Estimated by a model fitted to DFT

P63/mmc Hf(10-11) on Pm-3m Fe4N(110)
functional: ML-r²SCAN+rVV10
work of separation (WoS): 4 J/m²

orthorhombic Cu₃Sn(100) on β-Ta₂N(0001)
functional: ML-r²SCAN+rVV10
work of separation (WoS): 3.7 J/m²

In(101) on Ga2O3(11−20) (corundum structure)
functional: ML-r²SCAN+rVV10
remark: this method failed a lab check: a work of adhesion's change between two substrates
interfacial cleavage energy: 0.8 J/m²

P63/mmc Be(0001) on Pm-3m ScPd3(100)
functional: ML-r²SCAN+rVV10
work of separation (WoS): 3.9 J/m²

L12 VRh₃(111) on hexagonal molybdenum ditelluride (0001)
functional: ML-r²SCAN+rVV10
remark: this method failed a lab check: work of separation
work of separation (WoS): 1.7 J/m²

P63/mmc Tb(0001) on Fm-3m NbN(100)
functional: ML-r²SCAN+rVV10
work of separation (WoS): 2.9 J/m²

fcc silver(111) on cubic ScPd₃(100)
functional: ML-r²SCAN+rVV10
work of separation (WoS): 2.8 J/m²

hexagonal YGa₂(0001) on hexagonal zirconium diboride (101̄1)
functional: ML-r²SCAN+rVV10
work of separation (WoS): 2.6 J/m²

interface between beryllium(0001) and rock salt-type vanadium carbide (110)
functional: ML-r²SCAN+rVV10
remark: this method has passed no lab check, and failed one on pairs that react
interfacial cleavage energy: 4.2 J/m²

cubic MgPd(100) on bcc tungsten(111)
functional: ML-r²SCAN+rVV10
work of separation (WoS): 4 J/m²

trigonal lanthanum oxide (0001) on rock-salt terbium nitride (100)
functional: ML-r²SCAN+rVV10
work of separation (WoS): 1.2 J/m²

tetragonal Nb₂₁S₈(100) on hexagonal Nb₃Se₄(112̄0)
functional: ML-r²SCAN+rVV10
work of separation (WoS): 1.8 J/m²

fluorite-type nickel disilicide (111) on A15 Nb₃Te(111)
functional: ML-r²SCAN+rVV10
work of separation (WoS): 3.5 J/m²

interface between cobalt aluminide (110) and Ca-terminated orthorhombic perovskite-type calcium stannate (010)
functional: ML-r²SCAN+rVV10
remark: this method failed a lab check: a work of adhesion's change between two substrates
interfacial cleavage energy: 1.1 J/m²

Fm-3m Cu(100) on Fd-3m NdMg2(111)
functional: ML-r²SCAN+rVV10
work of separation (WoS): 2.4 J/m²

Pa-3 MgTe2(110) on R-3c AlF3(10-14)
functional: ML-r²SCAN+rVV10
work of separation (WoS): 0.8 J/m²